Surrogate-model predictions

ML-r²SCAN+rVV10 predicts that Au(111) on Si-ended W5Si3(110) (W5Si3 structure) (remark: this method has passed no lab check, and failed one on pairs that react) has an ideal work of separation of 2.3 J m-2.

ML-r²SCAN+rVV10 predicts that Pd2Si (0001) grown on VNi3 (101) has an ideal work of separation of 4.2 J m-2.

ML-r²SCAN+rVV10 gives P-31m Ta2N(11-2-1) on P4/nmm HfSiS(001) an ideal work of separation of 1.6 J m-2.

ML-r²SCAN+rVV10 gives SmRh (110) grown on BaAgP (0001) (remark: this method failed a lab check: work of separation) an ideal work of separation of 1 J m-2.

ML-r²SCAN+rVV10 predicts that P42/mnm MoO2(101) on Pnma Nb2C(100) has an ideal work of separation of 3.7 J m-2.

ML-r²SCAN+rVV10 gives Al (110) grown on Sc5Ge3 (10-10) an ideal work of separation of 2.4 J m-2.

ML-r²SCAN+rVV10 predicts that Fm-3m CaO(100) on Pm-3m CsPbCl3(110) has an ideal work of separation of 0.3 J m-2.

ML-r²SCAN+rVV10 gives Pm-3m TbMg(111) on Pm-3m TbHg(110) an ideal work of separation of 1.9 J m-2.